Machine-learning estimates, not calculations

## Nb5Ge3 (211) [I4/mcm]/YOF (01-12) [R-3m]
estimated r2SCAN+rVV10 results
remark: this method failed a lab check: work of separation
work of separation: 1.32 J/m²

## AgMg (110)/orthorhombic perovskite-structured SrSnO3 (001) stack
estimated r2SCAN+rVV10 results
remark: this method failed a lab check: a work of adhesion's change between two substrates
work of separation: 2.02 J/m²

## Co2Al9 (001) [P21/c]/Ca (100) [Fm-3m]
estimated r2SCAN+rVV10 results
work of separation: 1.88 J/m²

## V2AlC (0001) [P63/mmc]/HoN (100) [Fm-3m]
estimated r2SCAN+rVV10 results
remark: this method failed a lab check: work of separation
work of separation: 3.15 J/m²

## NbGe2 (10-10) [P6222]/Sr2Ta2O7 (010) [Cmcm]
estimated r2SCAN+rVV10 results
remark: this method failed a lab check: work of separation
work of separation: 1.08 J/m²

## Sm2O2Se (01-11) [P-3m1]/CaZn2P2 (10-11) [P-3m1]
estimated r2SCAN+rVV10 results
work of separation: 1.06 J/m²

## R-3m Bi(0001) on C2/m AlNbO4(110)
estimated r2SCAN+rVV10 results
remark: this method failed a lab check: work of separation
work of separation: 0.39 J/m²

## TiAl (101) [P4/mmm]/CoAl (110) [Pm-3m]
estimated r2SCAN+rVV10 results
work of separation: 3.92 J/m²

## Y3TaO7 (100) [C2221]/K2PtS2 (001) [Immm]
estimated r2SCAN+rVV10 results
work of separation: 1.26 J/m²

## Pnnm FeSe2(010) on Fm-3m RbCl(100)
estimated r2SCAN+rVV10 results
work of separation: 0.25 J/m²

## I41/amd CaCrO4(101) on R-3c Ga2O3(10-11)
estimated r2SCAN+rVV10 results
work of separation: 0.84 J/m²

## ScPt3 (111) [Pm-3m]/Ta2C (0001) [P-3m1]
estimated r2SCAN+rVV10 results
work of separation: 5.23 J/m²

## ScPt (110) [Pm-3m]/IrSb3 (110) [Im-3]
estimated r2SCAN+rVV10 results
remark: this method failed a lab check: work of separation
work of separation: 2.05 J/m²

## La (001)/thortveitite-structured Sc2Si2O7 (110) stack
estimated r2SCAN+rVV10 results
remark: this method failed a lab check: a work of adhesion's change between two substrates
work of separation: 1 J/m²

## Pm-3m Ti3AlN(110) on C2/m Gd3BiO3(100)
estimated r2SCAN+rVV10 results
remark: this method failed a lab check: work of separation
work of separation: 2.86 J/m²

## YFeO3 (100) [Pnma]/K2Pt (110) [Fm-3m]
estimated r2SCAN+rVV10 results
work of separation: 1.43 J/m²

## Pd3S (001) [Cmcm]/Mo2B (211) [I4/mcm]
estimated r2SCAN+rVV10 results
work of separation: 3.29 J/m²

## Ni3Sn4 (20-1) [C2/m]/AgLaOS (001) [P4/nmm]
estimated r2SCAN+rVV10 results
remark: this method failed a lab check: work of separation
work of separation: 1.55 J/m²

## La (100) [Fm-3m]/DyCl3 (001) [Cmcm]
estimated r2SCAN+rVV10 results
remark: this method failed a lab check: work of separation
work of separation: 1.45 J/m²

## Ti2Se (100) [Pnnm]/MoO2 (001) [P42/mnm]
estimated r2SCAN+rVV10 results
work of separation: 3.24 J/m²

## YPd3 (111) [Pm-3m]/Pt2Si (112) [I4/mmm]
estimated r2SCAN+rVV10 results
work of separation: 3.14 J/m²

## HfSiS (001) [P4/nmm]/YB4 (001) [P4/mbm]
estimated r2SCAN+rVV10 results
work of separation: 1.45 J/m²

## Pt3Si (11-1) [C2/m]/SiC2N4 (100) [Pn-3m]
estimated r2SCAN+rVV10 results
remark: this method failed a lab check: work of separation
work of separation: 0.8 J/m²

## BaNiO3 (10-10) [P63/mmc]/Sr3V2O8 (0001) [R-3m]
estimated r2SCAN+rVV10 results
work of separation: 1.03 J/m²